Estimated by a model fitted to DFT

formula; functional; remark; work of separation W_sep [J/m²]
Ir₄Si₅ (001)/YPd₃ (100); estimated r2SCAN+rVV10; -; 4.24
Os(0001) on Ti-ended Ti2GaC(0001) (211 MAX structure); estimated r2SCAN+rVV10; this method has passed no lab check, and failed one on pairs that react; 5.77
ScAl₃ (111)/Li₂PdO₂ (001); estimated r2SCAN+rVV10; this method failed a lab check: work of separation; 1.47
Pnnm PtGe2(110) on Fm-3m PbSe(100); estimated r2SCAN+rVV10; this method failed a lab check: work of separation; 0.59